Machine-learning estimates.

[ML-r2SCAN+rVV10] Sr6P3N in R-3, at 300 K: lattice thermal conductivity along the c axis = 2.5 W/(m·K)
[ML-r2SCAN+U] Ni2NbO5 in P1, at 300 K: lattice thermal conductivity along the c axis = 5 W/(m·K)
[ML-r2SCAN] Ag₂ZrGeS₄ in I4̄, T = 300 K: lattice thermal conductivity along the c axis = 0.5 W/(m·K)
[ML-r2SCAN] Sc₃MnInS₇ in P6₃, T = 300 K: lattice thermal conductivity along the c axis = 2.0 W/(m·K)
[ML-r2SCAN+rVV10] GaAlTe₂ in P6̄m2, T = 300 K: lattice thermal conductivity along the c axis = 1.2 W/(m·K)
[ML-r2SCAN+rVV10] ZnCdSb₆Pb₄S₁₅ in P1, T = 300 K: lattice thermal conductivity along the c axis = 0.5 W/(m·K)
[ML-r2SCAN+U] Fe₄O₃Cl₅ in Cmcm, T = 300 K: lattice thermal conductivity along the c axis = 3.3 W/(m·K)
[ML-r2SCAN+U] Y₂CoZrO₆ in P2₁/c, T = 300 K: lattice thermal conductivity along the c axis = 3.5 W/(m·K)
[ML-r2SCAN+rVV10] ScAl₆InSe₈ in R3, T = 300 K: lattice thermal conductivity along the c axis = 1.0 W/(m·K)
[ML-r2SCAN] Li4MgZnO4 in I-42m, at 300 K: lattice thermal conductivity along the c axis = 12 W/(m·K)
[ML-r2SCAN+rVV10] RhGaSe₃ in R3̄, T = 300 K: lattice thermal conductivity along the c axis = 2.3 W/(m·K)
[ML-r2SCAN+rVV10] Ge₂PtS₆ in C2/m, T = 300 K: lattice thermal conductivity along the c axis = 14 W/(m·K)
[ML-r2SCAN+rVV10] BiPSe in Pnma, T = 300 K: lattice thermal conductivity along the c axis = 0.9 W/(m·K)
[ML-r2SCAN] KCrP₂S₇ in C2, T = 300 K: lattice thermal conductivity along the c axis = 0.36 W/(m·K)
[ML-r2SCAN] Sr₂CaO₃ in Fddd, T = 300 K: lattice thermal conductivity along the c axis = 6 W/(m·K)
[ML-r2SCAN] DyO₂ in C2/m, T = 300 K: lattice thermal conductivity along the c axis = 13 W/(m·K)
[ML-r2SCAN+rVV10] CI in C2/m, T = 300 K: lattice thermal conductivity along the c axis = 1.9 W/(m·K)
[ML-r2SCAN] lead selenite (PbSeO₃) in Pnma, T = 300 K: lattice thermal conductivity along the c axis = 1.0 W/(m·K)
[ML-r2SCAN] BaLaMgNbO₆ in P1, T = 300 K: lattice thermal conductivity along the c axis = 2.7 W/(m·K)
[ML-r2SCAN] Ag2CdSiTeS3 in Cm, at 300 K: lattice thermal conductivity along the c axis = 0.5 W/(m·K)
[ML-r2SCAN] Ba₃Mg₃Zr₂Ti₄N₁₂ in P1, T = 300 K: lattice thermal conductivity along the c axis = 4 W/(m·K)
[ML-r2SCAN] Mg₅SnS₆ in C2/m, T = 300 K: lattice thermal conductivity along the c axis = 2.6 W/(m·K)
[ML-r2SCAN] CuHg₂AlS₄ in Pmn2₁, T = 300 K: lattice thermal conductivity along the c axis = 0.9 W/(m·K)
[ML-r2SCAN] LaNb₃O₉ in Cmcm, T = 300 K: lattice thermal conductivity along the c axis = 2.0 W/(m·K)